compound  functional  result
perovskite YScO3(001) covered by trigonal Te(10-10)  ML-r2SCAN+rVV10 with HSE06 band edges  valence band offset of Te with respect to YScO3 2.06 eV
cubic ScNiSb(100) covered by orthorhombic Sb2Se3(100), lattice match 2  ML-r2SCAN+rVV10 with HSE06 band edges  valence band offset of Sb2Se3 with respect to ScNiSb -1.00 eV
monoclinic HfZrO4(001) [ferroelectric hafnia (100)] covered by hexagonal CdS(11-20)  ML-r2SCAN+rVV10 with HSE06 band edges  valence band offset of CdS with respect to HfZrO4 1.78 eV
tetragonal BaTiO3(100) covered by tetragonal LuVO4(100)  ML-r2SCAN+rVV10 with HSE06 band edges  valence band offset of LuVO4 with respect to BaTiO3 -0.96 eV
cubic HfO2(111) covered by pyrochlore Ca2Ta2O7(100)  ML-r2SCAN+rVV10 with HSE06 band edges  valence band offset of Ca2Ta2O7 with respect to HfO2 1.69 eV
tetragonal BaHfN2(001) covered by tetragonal AlInAs2(100) [zincblende (110)], lattice match 2  ML-r2SCAN+rVV10 with HSE06 band edges  valence band offset of AlInAs2 with respect to BaHfN2 -0.83 eV
cubic InAs(100) covered by orthorhombic BaSiN2(010), lattice match 4  ML-r2SCAN+rVV10 with HSE06 band edges  valence band offset of BaSiN2 with respect to InAs -0.27 eV
P6322 BaAl2O4(0001) on C2/c Ba2ZnO3(001)  ML-r2SCAN+rVV10 with HSE06 band edges  valence band offset of BaAl2O4 with respect to Ba2ZnO3 -0.99 eV
cubic BaZrO3(100) covered by tetragonal HgCdTe2(001) [zincblende (100)], lattice match 3  ML-r2SCAN+rVV10 with HSE06 band edges  valence band offset of HgCdTe2 with respect to BaZrO3 1.97 eV
Fd-3m La2Hf2O7(110) on I41/amd HfSiO4(101)  ML-r2SCAN+rVV10 with HSE06 band edges  valence band offset of La2Hf2O7 with respect to HfSiO4 0.09 eV
ε-GaSe(0001) covered by rhombohedral AgScO2(0001)  ML-r2SCAN+rVV10 with HSE06 band edges  valence band offset of AgScO2 with respect to GaSe 0.87 eV
hexagonal WSe2(0001) covered by fluorite CaF2(111), lattice match 2  ML-r2SCAN+rVV10 with HSE06 band edges  valence band offset of CaF2 with respect to WSe2 -4.58 eV
cubic CaSe(100) covered by cubic AgCl(100)  ML-r2SCAN+rVV10 with HSE06 band edges  valence band offset of AgCl with respect to CaSe -0.59 eV
P42/mnm GeO2(110) on P4mm BaTiO3(110)  ML-r2SCAN+rVV10 with HSE06 band edges  valence band offset of GeO2 with respect to BaTiO3 -0.15 eV
orthorhombic Ca2SiO4(100) covered by tetragonal MgF2(100)  ML-r2SCAN+rVV10 with HSE06 band edges  valence band offset of MgF2 with respect to Ca2SiO4 -3.49 eV
hexagonal BeO(10-10) covered by rhombohedral Ga2O3(0001)  ML-r2SCAN+rVV10 with HSE06 band edges  valence band offset of Ga2O3 with respect to BeO 0.25 eV
TiO2(101) (I41/amd) covered by trigonal CaMg2Bi2(0001)  ML-r2SCAN+rVV10 with HSE06 band edges  valence band offset of CaMg2Bi2 with respect to TiO2 3.94 eV
orthorhombic CaCl2(100) covered by tetragonal ZnGa2S4(100)  ML-r2SCAN+rVV10 with HSE06 band edges  valence band offset of ZnGa2S4 with respect to CaCl2 1.53 eV
rock-salt NaH(100) covered by monoclinic V2O5(001)  ML-r2SCAN+rVV10 with HSE06 band edges  valence band offset of V2O5 with respect to NaH -1.89 eV
rhombohedral LaAlO3(10-11) covered by cubic Li2S(110), lattice match 2  ML-r2SCAN+rVV10 with HSE06 band edges  valence band offset of Li2S with respect to LaAlO3 1.93 eV
Fm-3m Ba2MgWO6(111) on R-3m Sr3V2O8(0001)  ML-r2SCAN+rVV10 with HSE06 band edges  valence band offset of Ba2MgWO6 with respect to Sr3V2O8 0.95 eV
tetragonal CuAlS2(101) covered by orthorhombic Sr2Ta2O7(010)  ML-r2SCAN+rVV10 with HSE06 band edges  valence band offset of Sr2Ta2O7 with respect to CuAlS2 -2.45 eV
orthorhombic SiSe2(110) covered by trigonal CaMg2As2(0001)  ML-r2SCAN+rVV10 with HSE06 band edges  valence band offset of CaMg2As2 with respect to SiSe2 2.48 eV
cubic Ge(111) covered by tetragonal Cu2ZnSiTe4(001)  ML-r2SCAN+rVV10 with HSE06 band edges  valence band offset of Cu2ZnSiTe4 with respect to Ge -0.33 eV
P63mc CdBr2(0001) [4H polytype] on Fddd Sc2S3(111)  ML-r2SCAN+rVV10 with HSE06 band edges  valence band offset of CdBr2 with respect to Sc2S3 -1.72 eV
cubic SrTe(100) covered by tetragonal ZnGa2Te4(100)  ML-r2SCAN+rVV10 with HSE06 band edges  valence band offset of ZnGa2Te4 with respect to SrTe -0.90 eV
cubic ZnS(110) covered by cubic Si(111)  ML-r2SCAN+rVV10 with HSE06 band edges  valence band offset of Si with respect to ZnS 1.80 eV
layered LiNbO2(0001) covered by tetragonal Ga2AsP(100) [zincblende (110)]  ML-r2SCAN+rVV10 with HSE06 band edges  valence band offset of Ga2AsP with respect to LiNbO2 -1.14 eV
4H SiC(11-20) covered by cubic FeS2(100)  ML-r2SCAN+rVV10 with HSE06 band edges  valence band offset of FeS2 with respect to SiC -0.34 eV
Pnma Sr2Si(010) on Fm-3m Rb2SnCl6(111)  ML-r2SCAN+rVV10 with HSE06 band edges  valence band offset of Sr2Si with respect to Rb2SnCl6 3.49 eV
anti-PbCl2-type Cs2S(101) covered by tetragonal MgF2(101)  ML-r2SCAN+rVV10 with HSE06 band edges  valence band offset of MgF2 with respect to Cs2S -5.90 eV
orthorhombic RuSb2(101) covered by tetragonal Ba2PbO4(001)  ML-r2SCAN+rVV10 with HSE06 band edges  valence band offset of Ba2PbO4 with respect to RuSb2 -2.28 eV